{"formula": "Co22B6Sb", "sg": "Fm-3m", "xc": "ML-r²SCAN", "transverse wave speed c_T [km/s]": 3.30}
{"formula": "Cu5GeSb", "sg": "P4/mmm", "xc": "ML-r²SCAN", "transverse wave speed c_T [km/s]": 2.13}